Q: What does ML-r2SCAN give for the (001) surface of Zn3Pd35Au2 (C2)?
A: The WF is 5.02 eV.

Task: estimate the ML-r2SCAN result for hexagonal Sc2Cu2GaSi (P-6m2).
Answer: rigidity modulus 67 GPa

Q: What does ML-rev-vdW-DF2 give for the (0001) surface of AgBi5Te2 (R-3m)?
A: The WF is 4.44 eV.

Q: What does ML-r2SCAN give for cubic Sm3Cu3Sb4 (100) (I-43d)?
A: The surface formation energy is 1.08 J m-2.